formula  space group  functional  plasma energy [eV]
Mn2NbFe10AgIr5  C2/m, #12  ML-r2SCAN  3.05
Y5Co2Te  I4/mcm, #140  ML-r²SCAN+rVV10  1.68
LaY4Al5Ir  P-3m1  ML-r2SCAN  2.50
HfV2Al4  I4/mmm, #139  ML-r2SCAN  1.77